Zr on Y's site in YPSe3O [P-1] was studied in ML-r2SCAN+rVV10 with HSE06 band edges (remark: further charges may be stable), where its ε(0/-) − E_v equals 2.14 eV.

Within ML-r2SCAN+rVV10 with HSE06 band edges, Pmc21 ScAlN2(100) [wurtzite (11-20)] on I-42d CuGaSe2(110) is found to have a barrier height for holes going from ScAlN2 to CuGaSe2 of -1.05 eV.

the InGaAs (In fraction 0.5)–InAlP (In fraction 0.6875) heterointerface on GaAs(001) was studied in ML-HSE06+SOC (remark: this method failed a lab check), where its barrier height for holes going from In0.5Ga0.5As to In0.6875Al0.3125P equals 0.73 eV.

Ge3OF4 [P213] was studied in ML-r2SCAN+rVV10, where its electron effective mass equals 2.01 m0.

Within ML-r2SCAN+rVV10, the Ir(001)/rhenium diboride-type ReB2(10−10) interface (remark: this method failed a lab check) is found to have a work of separation W_sep of 5.77 J/m².

The (201) facet of Ti6AuZn [Pm-3] was studied in ML-RPBE, where its CO adsorption energy (RPBE) equals -2.87 eV.

Within ML-r2SCAN+rVV10, WNa2Se4 in bilayer form (remark: this method failed a lab check) is found to have an ideal work of separation of 0.243 J/m².

a film of Bi2SiO5(100) on Zr3GeO8(001) was studied in ML-r2SCAN+rVV10 with HSE06 band edges, where its barrier height for holes going from Bi2SiO5 to Zr3GeO8 equals 0.54 eV.

Within ML-r²SCAN, Ga2TiO2 [P21212] is found to have a predicted VBM–CBM gap of 0.00 eV.

The (011) surface of NiMoF6 [P-1] (from the bulk band edges) was studied in ML-HSE06, where its ionization energy equals 8.26 eV.

Within ML-r²SCAN, W3Ni4Pt2 [Immm] is found to have a heat of formation of -0.12 eV/atom.

Within ML-r2SCAN+rVV10, Zn(0001) on BeO(11−20) (wurtzite structure) (remark: this method failed a lab check) is found to have a work of separation W_sep of 0.40 J/m².

Within ML-r2SCAN+rVV10, Li2WS4 in bilayer form (remark: this method failed a lab check) is found to have an ideal work of separation of 0.179 J/m².

Within ML-r²SCAN, RuIrGa2 [Fm-3m] is found to have a G-modulus of 110 GPa.

Within ML-r²SCAN, LaGa4NiSn2Ge [Imm2] is found to have a plasma energy ħω_p of 4.57 eV.

A Mo antisite on the Po site (MoPo) in Zn2MoO4(PoO3) [P2_1] was studied in ML-r2SCAN with HSE06 band edges (remark: further charges may be stable), where its ε(0/-) − E_v equals 3.96 eV.